ML-HSE gives the (105̄) surface of Sc₁₃Be₂ZnSi₃N₂₁ (C2) (from the bulk band edges) an ionization energy of 4.85 eV.